Estimates, from a fitted model

# ML-estimated transverse acoustic velocity [km/sec]; ML-estimated ΔH_f [eV atom⁻¹]; ML-estimated fusion temperature [K]; ML-estimated thermal conductivity [W/(m K)]
In₅₉Au₄₁ 1.26, -0.24, 711, 43.8
Co₃Y₂Ge₃O₁₂ 3.28, -2.29, 1724, 3.18
C₁₂SCl₁₀ 1.52, -0.09, 522, 2.08
Rb₄Sn₃S₁₄ 1.70, -0.74, 808, 1.03
Ti2Ni2In0.97Mg0.03 2.93, -0.43, 1457, 15.2
Ag₀.₂Li₀.₈Br 1.59, -1.54, 681, 0.67
Ga0.08Al1.92O3 6.1, -3.43, 2075, 14.4
V₀.₆Mo₀.₄ 2.77, -0.11, 2236, 62
tetragonal EuAs₁.₉₂P₀.₀₈Fe₂ [I4/mmm] 2.21, -0.67, 1422, 2.87
CaBaSiS₄ 2.46, -1.86, 1568, 1.16
MnTiS 3.77, -1.08, 1780, 6.0
Mn₅Si₀.₃₁P₀.₆₉B₂ 4.15, -0.44, 1684, 9.8
Zr₃Pd 2.19, -0.42, 1568, 9.6
LiBiTe2 1.57, -0.54, 1005, 0.70
K₂AgF₃ 2.06, -2.30, 891, 1.50
Y₂Te₃ (diyttrium tritelluride) 2.05, -1.61, 1798, 1.69